Machine-learning estimates, not calculations

| compound | space group | case | functional | remark | result |
|---|---|---|---|---|---|
| In2O3 | Ia-3 | Cl migration by the interstitial mechanism, bixbyite, charge +3 | estimated r2SCAN | - | migration barrier 1.73 eV |
| alpha-quartz O$_{2}$Si | - | Sc substitutional on Si paired with a Zr substitutional on Si | estimated HSE06 | shallow levels aren't counted | transition level above valence band (0/-1) 1.9 eV |
| ordered ferroelectric HfO$_{4}$Zr | - | interstitial Fe (Fe$_{i}$) diffusion, q=+3 | ML-predicted r2SCAN | - | migration barrier 2.51 eV |
| wurtzite OZn | - | interstitial Si (Si$_{i}$) diffusion, q=+2 | estimated r2SCAN | - | migration barrier 0.97 eV |
| GaInO$_{4}$Zn | P2/m, No. 10 | Ca substitutional on In paired with a K substitutional on Zn, ordered alloy | ML-predicted HSE06 | - | binding energy (positive if they attract) (Ca_In(+1) + K_Zn(+1) → Ca_In–K_Zn(+2)) 0.48 eV |
| C | Fd-3m | Be on C's site next to La on C's site | estimated HSE06 | - | binding energy (positive if they attract) (Be_C(0) + La_C(+1) → Be_C–La_C(+1)) 6.73 eV |
| zinc-blende AsGa | - | interstitial Pd (Pd$_{i}$) diffusion, q=0 | ML-predicted HSE06 | - | migration barrier 0.32 eV |
| zinc-blende CdTe | - | interstitial C (C$_{i}$) diffusion, q=+2 | estimated r2SCAN | - | migration barrier 0.79 eV |
| diamond-cubic Ge | - | interstitial Si (Si$_{i}$) diffusion, q=-2 | ML-r2SCAN | - | migration barrier 0.74 eV |
| SiC | P63mc | Zr migration by the vacancy mechanism, 4H, on Si's site, paired with a vacancy of Si, charge +2 | ML-estimated r2SCAN | - | migration barrier 5.17 eV |
| θ-Al$_{2}$O$_{3}$ | - | interstitial Co (Co$_{i}$) diffusion, q=+3 | ML-estimated HSE06 | - | migration barrier 1.35 eV |
| 2H-Se$_{2}$W | - | C substitutional on Se paired with a F substitutional on Se | surrogate HSE06 | shallow levels aren't counted | transition level above valence band (0/-1) 0.57 eV |
| BAs | F-43m | Y migration by the vacancy mechanism, zinc-blende, on B's site, paired with a vacancy of B, charge -3 | ML-predicted HSE06 | - | migration barrier 4.08 eV |
| β-Ga$_{2}$O$_{3}$ | C2/m, No. 12 | Ge substitutional on Ga paired with an I substitutional on O | ML-estimated HSE06 | shallow levels aren't counted | transition level above valence band (+4/+3) 0.18 eV |
| ferroelectric orthorhombic HfO$_{2}$ | - | Mn in an interstitial position paired with interstitial O | ML-HSE06 | shallow levels aren't counted | transition level above valence band (0/-1) 3.3 eV |
| N$_{2}$OSi$_{2}$ | Cmc2$_{1}$, No. 36 | Ca substitutional on Si paired with an O-on-N antisite | ML-HSE06 | - | binding energy (positive if they attract) (Fermi level at mid-gap) 3.32 eV |